Al2CoSr (No. 63); ML-r2SCAN meta-GGA; elastic stiffness C13: 33 GPa
TaCsS4 (No. 8); ML-r2SCAN meta-GGA; elastic stiffness C13: 10 GPa
W4Ni2LaBa (No. 38); ML-r2SCAN meta-GGA; elastic stiffness C13: 53 GPa
Rh4Zr3Ba (No. 166); ML-r2SCAN meta-GGA; elastic stiffness C13: 58 GPa
Hf3C2Sb (No. 194); ML-r2SCAN meta-GGA; elastic stiffness C13: 115 GPa
Cs2N3Cl (No. 127); ML-r²SCAN+rVV10; elastic stiffness C13: 14 GPa
Ni5ThSi3 (No. 63); ML-r2SCAN meta-GGA; elastic stiffness C13: 136 GPa
Ru4NiCa5 (No. 123); ML-r2SCAN meta-GGA; elastic stiffness C13: 33 GPa
InMg3Sc2 (No. 69); ML-r2SCAN meta-GGA; elastic stiffness C13: 27 GPa
Mo6LaTe8 (No. 148); ML-r2SCAN meta-GGA; elastic stiffness C13: 41 GPa
Sr3GdNiMoO9 (P4/nmm); ML-r²SCAN+U; elastic stiffness C13: 93 GPa
RuRhLa6 (No. 148); ML-r2SCAN meta-GGA; elastic stiffness C13: 21 GPa